# Predictions of a model fitted to DFT (not calculations)

When orthorhombic SrSnGe (strontium tin germanide) (No. 63) is calculated with ML-DFT-HSE06, the estimated band-gap energy is 0.00 eV.
We ran ML-G0W0 with spin-orbit coupling on rhombohedral Sn4TeS3 (No. 160) and found that its estimated band-gap energy is 0.47 eV.